Q: What does ML-r²SCAN+rVV10 give for LaY₇MgSn₈Sb₇ [I4/mmm]?
A: The stiffness coefficient c33 is 107 GPa.